{"compound": "monoclinic BaZnPO₄F", "space_group": "P2₁/c", "method": "ML-PBEsol", "formation energy [eV per atom]": -2.63}
{"compound": "monoclinic TcTiO₅", "space_group": "P2₁/c", "method": "ML-r2SCAN", "formation energy [eV per atom]": -2.22}